{"formula": "monoclinic SrBi2O4 (100) with a cubic PbTe (100) overlayer, lattice match 2", "xc": "ML-r2SCAN+rVV10", "remark": "this method failed a lab check", "work of separation [J/m²]": 0.32}
{"formula": "P42/mnm CrO2(110) on Pn-3m SiC2N4(100), fit 4", "xc": "ML-r2SCAN+rVV10", "remark": "this method failed a lab check", "work of separation [J/m²]": 1.43}
{"formula": "Fm-3m Al(100) on P-3m1 BaMg2Sb2(10-11)", "xc": "ML-r2SCAN+rVV10", "remark": "this method failed a lab check", "work of separation [J/m²]": 0.73}
{"formula": "hexagonal Li3As (0001) with a cubic Laves phase NdPt2 (111) overlayer", "xc": "ML-r2SCAN+rVV10", "remark": "this method failed a lab check", "work of separation [J/m²]": 1.55}